Properties predicted by machine learning for known or invented materials.

At the ML-DFT (r2SCAN) level, Ge and Co on each other's sites in LaCo2Ge2 (I4/mmm) (charge: 0) shows an antisite pair formation energy (nearby sites) of 2.41 eV.

At the ML-DFT (r2SCAN) level, the Ga_Ir–Ir_Ga double antisite in Ba20Ga5Ir7O44 (barium gallium iridium oxide) (Pm, #6) (charge: 0) shows an antisite pair formation energy (nearby sites) of -0.11 eV.

At the ML-DFT (r2SCAN) level, the Ag_Pd–Pd_Ag double antisite in intermetallic Ag6PdPt (P321, #150) (charge: 0) shows an antisite pair formation energy (nearby sites) of -0.02 eV.

According to ML-r2SCAN+rVV10, the K_Te–Te_K double antisite in K4Rb2Te10Se5 (Cc, #9) (charge: 0) has an antisite pair formation energy (nearby sites) of 1.03 eV.

According to ML-DFT (r2SCAN), the Ca_Au–Au_Ca double antisite in Ca4Au2N (calcium gold nitride) (I4_1/amd, #141) (charge: 0) has an antisite pair formation energy (nearby sites) of 2.89 eV.

At the ML-DFT (r2SCAN) level, B and Ti on each other's sites in TiB2 (P6/mmm) (charge: 0) shows an antisite pair formation energy (nearby sites) of 12.47 eV.

At the ML-DFT (r2SCAN) level, the Ag_Si–Si_Ag double antisite in TiAgSi2 (titanium silver silicide) (P4/nmm, #129) (charge: 0) shows an antisite pair formation energy (nearby sites) of 1.03 eV.

At the ML-DFT (r2SCAN) level, the In_Ag–Ag_In double antisite in intermetallic AgIn12Bi3 (P4/mmm, #123) (charge: 0) shows an antisite pair formation energy (nearby sites) of 0.05 eV.

According to ML-DFT (r2SCAN), the B_Cd–Cd_B double antisite in RbCd4(BO3)3 (P2/c, #13) (charge: 0) has an antisite pair formation energy (nearby sites) of 2.76 eV.

According to ML-DFT (r2SCAN), the Pd_Ag–Ag_Pd double antisite in intermetallic Ba8AgPd5 (I-4, #82) (charge: 0) has an antisite pair formation energy (nearby sites) of 0.00 eV.

At the ML-r2SCAN+U level, the Cu_Be–Be_Cu double antisite in Cu3BeO(PO4)2 (P2_1/c, #14) (charge: 0) shows an antisite pair formation energy (nearby sites) of 1.08 eV.

At the ML-DFT (r2SCAN) level, the U_Cr–Cr_U double antisite in CrUN2 (chromium uranium nitride) (Pnma, #62) (charge: 0) shows an antisite pair formation energy (nearby sites) of 2.45 eV.

According to ML-DFT (r2SCAN), the Hg_Be–Be_Hg double antisite in Be4HgS5 (beryllium mercury sulfide) (R3m, #160) (charge: 0) has an antisite pair formation energy (nearby sites) of -0.10 eV.

According to ML-r2SCAN+rVV10, the S_As–As_S double antisite in As2P2S7 (P2_1/c, #14) (charge: 0) has an antisite pair formation energy (nearby sites) of 1.99 eV.

According to ML-r2SCAN+rVV10, the Bi_Sb–Sb_Bi double antisite in BiSbSe3 (Pnma, #62) (charge: 0) has an antisite pair formation energy (nearby sites) of 0.05 eV.

According to ML-DFT (r2SCAN), Mo and Lu on each other's sites in GdLu6AlMo12O48 (P1) (charge: 0) has an antisite pair formation energy (nearby sites) of 4.12 eV.

At the ML-r2SCAN+rVV10 level, the Cs_Sc–Sc_Cs double antisite in CsScS2 (cesium scandium sulfide) (P6_3/mmc, #194) (charge: 0) shows an antisite pair formation energy (nearby sites) of 4.77 eV.

According to ML-DFT (r2SCAN), the Zn_Y–Y_Zn double antisite in intermetallic YZnAl (Pnma, #62) (charge: 0) has an antisite pair formation energy (nearby sites) of 2.66 eV.

At the ML-DFT (r2SCAN) level, Te and Ni on each other's sites in TeNi3 (Pm-3m) (charge: 0) shows an antisite pair formation energy (nearby sites) of 2.77 eV.

At the ML-DFT (r2SCAN) level, the Mn_In–In_Mn double antisite in Mn21In2B6 (manganese indium boride) (Fm-3m, #225) (charge: 0) shows an antisite pair formation energy (nearby sites) of 0.52 eV.

According to ML-DFT (r2SCAN), the H_N–N_H double antisite in (NH4)2MoO4 (C2/m, #12) (charge: 0) has an antisite pair formation energy (nearby sites) of 1.72 eV.

At the ML-DFT (r2SCAN) level, Au/Tb site exchange in TbAuBi2 (No. 129) (charge: 0) shows an antisite pair formation energy (nearby sites) of 2.09 eV.

According to ML-DFT (r2SCAN), the Pb_Ta–Ta_Pb double antisite in intermetallic TaPb2 (Fddd, #70) (charge: 0) has an antisite pair formation energy (nearby sites) of 2.24 eV.

At the ML-DFT (r2SCAN) level, the Na_U–U_Na double antisite in Na3U2TaN6 (sodium uranium tantalum nitride) (C2/m, #12) (charge: 0) shows an antisite pair formation energy (nearby sites) of 2.28 eV.

According to ML-DFT (r2SCAN), the Tl_Np–Np_Tl double antisite in Tl3BiNp2O9 (thallium bismuth neptunium oxide) (P-3m1, #164) (charge: 0) has an antisite pair formation energy (nearby sites) of 2.75 eV.

According to ML-DFT (r2SCAN), the Al_La–La_Al double antisite in intermetallic Al6La5 (C2/m, #12) (charge: 0) has an antisite pair formation energy (nearby sites) of 2.00 eV.

According to ML-DFT (r2SCAN), the Zr_Bi–Bi_Zr double antisite in intermetallic Zr5Bi (R32, #155) (charge: 0) has an antisite pair formation energy (nearby sites) of 0.93 eV.

According to ML-DFT (r2SCAN), paired Al-on-V and V-on-Al antisites in Sc6NbAl2V2Pd (Pm, #6) (charge: 0) has an antisite pair formation energy (nearby sites) of -0.03 eV.

At the ML-DFT (r2SCAN) level, the Tc_Ti–Ti_Tc double antisite in intermetallic TiGa2TcMo2 (Cmcm, #63) (charge: 0) shows an antisite pair formation energy (nearby sites) of 0.41 eV.

According to ML-r2SCAN+rVV10, the B_S–S_B double antisite in SnB2S4 (Cccm, #66) (charge: 0) has an antisite pair formation energy (nearby sites) of 5.23 eV.

According to ML-DFT (r2SCAN), the Sr_Sc–Sc_Sr double antisite in SrScGaSiO6 (P2_1/c, #14) (charge: 0) has an antisite pair formation energy (nearby sites) of 2.23 eV.

According to ML-DFT (r2SCAN), the Co_Ti–Ti_Co double antisite in intermetallic CoTi (C2/m, #12) (charge: 0) has an antisite pair formation energy (nearby sites) of 1.59 eV.